Machine-learning estimates, not calculations

ML-estimated r2SCAN+rVV10 gives P4/mbm Mo3B2(100) on Fm-3m GeTe(111) (remark: this method failed a lab check: work of separation) a W_sep of 2.8 J m-2.
ML-estimated r2SCAN+rVV10 gives hexagonal tungsten carbide (10-11) on orthorhombic Pd₇Se₄ (100) a W_sep of 3.2 J m-2.